{"compound": "MgRh2O4", "space_group": "#11", "method": "ML-HSE", "estimated band gap [eV]": 3.00}